Estimates, from a fitted model

# ML-estimated refractive index
CdBiF5 | 1.7
ErBiO3 | 2.3
LiBiGe3O8 | 1.9
Ni0.02HgI0.98 | 2.6
KIC2N2 | 1.6
Ba3Li2GeF12 | 1.4
KLi3(H2N)4 | 1.6
Fd-3 Na6Mg2C4SeO16 | 1.5